Estimates for ideal, clean interfaces

Crystal, Functional, Remark, Result
Pd4S (110) on hexagonal NbN (10-10), ML-predicted r2SCAN+rVV10, -, ideal work of separation (W_sep) 2.24 J m-2
P21/c Co2Al9(101) on Im-3m Nb(111), ML-predicted r2SCAN+rVV10, -, ideal work of separation (W_sep) 4.09 J m-2
Bi4Se3 (0001) on ZrSe2 (0001), ML-predicted r2SCAN+rVV10, this method failed a lab check: work of separation, ideal work of separation (W_sep) 0.34 J m-2
YGa2 (10-11) on NdHg (100), ML-predicted r2SCAN+rVV10, -, ideal work of separation (W_sep) 2.05 J m-2
Ti2Se (010) on Os (0001), ML-predicted r2SCAN+rVV10, -, ideal work of separation (W_sep) 4.1 J m-2
Ti8C5 (0001) on CrGeTe3 (0001), ML-predicted r2SCAN+rVV10, this method failed a lab check: work of separation, ideal work of separation (W_sep) 2.53 J m-2
CrB (111) on WC (10-11), ML-predicted r2SCAN+rVV10, -, ideal work of separation (W_sep) 4.33 J m-2
Sc(0001) on YB2(10−11) (aluminium diboride structure), ML-predicted r2SCAN+rVV10, "this method has passed no lab check, and failed one on pairs that react", separation work 2.73 J m-2
TaB (010) on YF3 (010), ML-predicted r2SCAN+rVV10, this method failed a lab check: work of separation, ideal work of separation (W_sep) 1.23 J m-2
CoSi (110) on AlTaO4 (010), ML-predicted r2SCAN+rVV10, this method failed a lab check: work of separation, ideal work of separation (W_sep) 1.07 J m-2
CaAg (010) on Mo2B (211), ML-predicted r2SCAN+rVV10, -, ideal work of separation (W_sep) 2.13 J m-2
AgGaTe2 (101) on Sb2S3 (100), ML-predicted r2SCAN+rVV10, -, ideal work of separation (W_sep) 0.22 J m-2
Im-3m Mo(100) on F-43m YNiBi(110), ML-predicted r2SCAN+rVV10, this method failed a lab check: work of separation, ideal work of separation (W_sep) 2.82 J m-2
RbO (001) on Ba2ZnN2 (001), ML-predicted r2SCAN+rVV10, -, ideal work of separation (W_sep) 0.38 J m-2
P63/mmc Co(0001) on P6/mmm LaZn5(10-10), ML-predicted r2SCAN+rVV10, -, ideal work of separation (W_sep) 3.06 J m-2
VN (100) on NaYS2 (10-14), ML-predicted r2SCAN+rVV10, this method failed a lab check: work of separation, ideal work of separation (W_sep) 0.64 J m-2
Si (100) on HfGeTe4 (010), ML-predicted r2SCAN+rVV10, -, ideal work of separation (W_sep) 1.02 J m-2
F-43m InSb(110) on P42/mnm ZnF2(100), ML-predicted r2SCAN+rVV10, -, ideal work of separation (W_sep) 0.51 J m-2
ScNi2 (110) on Cr (110), ML-predicted r2SCAN+rVV10, -, ideal work of separation (W_sep) 4.26 J m-2
Fd-3m Y2Ti2O7(110) on I-42d SiO2(100), ML-predicted r2SCAN+rVV10, -, ideal work of separation (W_sep) 1.76 J m-2
Ti2C (100) on Ta5N6 (0001), ML-predicted r2SCAN+rVV10, -, ideal work of separation (W_sep) 2.28 J m-2
P4132 Ta3Al2C(110) on P21/m NbSe3(001), ML-predicted r2SCAN+rVV10, -, ideal work of separation (W_sep) 2.31 J m-2
Te2SO7 (110) on Mg2PN3 (100), ML-predicted r2SCAN+rVV10, -, ideal work of separation (W_sep) 1.18 J m-2
P63/mmc Re(10-11) on C2/m Nb2Se(001), ML-predicted r2SCAN+rVV10, -, ideal work of separation (W_sep) 2.77 J m-2
P4/mbm V3B2(100) on Imma BaAg2(011), ML-predicted r2SCAN+rVV10, -, ideal work of separation (W_sep) 2.11 J m-2
β-Co (100) on Pt (111), ML-predicted r2SCAN+rVV10, -, ideal work of separation (W_sep) 5.07 J m-2
IrO2 (110) on Ba2BiSbO6 (01-12), ML-predicted r2SCAN+rVV10, this method failed a lab check: work of separation, ideal work of separation (W_sep) 1.26 J m-2
Pt2Si (100) on AgInS2 (110), ML-predicted r2SCAN+rVV10, this method failed a lab check: work of separation, ideal work of separation (W_sep) 1.27 J m-2
CdZnTe2 (001) [zincblende (100)] on hexagonal BN (0001), ML-predicted r2SCAN+rVV10, -, ideal work of separation (W_sep) 0.25 J m-2
TaO2 (101) on Zr3Al3C5 (0001), ML-predicted r2SCAN+rVV10, -, ideal work of separation (W_sep) 2.24 J m-2
Ce (001) on a MgO (110) substrate, ML-predicted r2SCAN+rVV10, this method failed a lab check: a work of adhesion's change between two substrates, separation work 2.16 J m-2
Nb3Sn (110) on Nb5Ge3 (110), ML-predicted r2SCAN+rVV10, -, ideal work of separation (W_sep) 4.54 J m-2